# Estimates from a network trained on simulations for known or invented materials

[ML-r2SCAN] RhMgIr (I4/mmm): electrical resistivity at 300 K = 15.8 μΩ cm